Surrogate-model predictions

Crystal	Theory	Remark	Work of separation [J/m²]
NiSi2(111) [Fm-3m] covered by FeAl6(001) [Cmcm]	surrogate r2SCAN+rVV10	-	2.63
Pnnm CuSe2(010) on P-43m Cu3VS4(100)	surrogate r2SCAN+rVV10	this method failed a lab check: work of separation	0.65
InTe(110) [Fm-3m] covered by Cu(111) [Fm-3m]	surrogate r2SCAN+rVV10	-	1.58
Al6Ge5(10-11) [R-3c] covered by OsP2(010) [Pnnm]	surrogate r2SCAN+rVV10	-	1.89
Rb2SnCl6(100) [Fm-3m] covered by Nb3Al2C(100) [P4132]	surrogate r2SCAN+rVV10	this method failed a lab check: work of separation	0.7
V3B4(110) [Immm] covered by YAg(111) [Pm-3m]	surrogate r2SCAN+rVV10	-	3.01
YI3(0001) [R-3] covered by MoP(0001) [P-6m2]	surrogate r2SCAN+rVV10	this method failed a lab check: work of separation	0.73
TaSb2(10-1) [C2/m] covered by Cu3Al(100) [Pmmn]	surrogate r2SCAN+rVV10	-	1.48
Fe(110)/Ti-terminated TiB2(0001) interface	surrogate r2SCAN+rVV10	this method has passed no lab check, and failed one on pairs that react	5.2
Mo2B(211) [I4/mcm] covered by ScB2(0001) [P6/mmm]	surrogate r2SCAN+rVV10	-	6.08
TaBO4(110) [I41/amd] covered by Sr2Ge(100) [Pnma]	surrogate r2SCAN+rVV10	-	0.96
SrNb2O6(011) [P21/c] covered by CuTe(001) [Pmmn]	surrogate r2SCAN+rVV10	this method failed a lab check: work of separation	0.29
Fm-3m VN(100) on P4/nmm NdOBr(001)	surrogate r2SCAN+rVV10	this method failed a lab check: work of separation	0.4
CuTe(001) [Pmmn] covered by NbSi2(10-11) [P6222]	surrogate r2SCAN+rVV10	-	1.13
AgAlS2(101) [I-42d] covered by YbIn(110) [Pm-3m]	surrogate r2SCAN+rVV10	this method failed a lab check: work of separation	1.78
Fm-3m K2SnCl6(100) on P42/mnm MgH2(110)	surrogate r2SCAN+rVV10	-	0.31
ThSe2(001) [Pnma] covered by Mo2N(100) [I41/amd]	surrogate r2SCAN+rVV10	this method failed a lab check: work of separation	1.93
Im-3m W(110) on Pm-3n Nb3Au(110)	surrogate r2SCAN+rVV10	-	5.24
CsAuCl3(112) [I4/mmm] covered by LaAlO3(11-20) [R-3c]	surrogate r2SCAN+rVV10	-	0.75
P63/mmc Zr3Al3C5(0001) on Pnma NiSi(001)	surrogate r2SCAN+rVV10	-	2.6
MoB(001) [I41/amd] covered by TiSi2(010) [Cmcm]	surrogate r2SCAN+rVV10	-	4.18
Im-3m Li(100) on P-3m1 Nd2O3(01-11)	surrogate r2SCAN+rVV10	this method failed a lab check: work of separation	1.09
C(111) [Fd-3m] covered by ZnPdF6(0001) [R-3]	surrogate r2SCAN+rVV10	-	1.72
Ge2ON2(100) [Cmc21] covered by MgNb2O6(100) [Pbcn]	surrogate r2SCAN+rVV10	-	1.62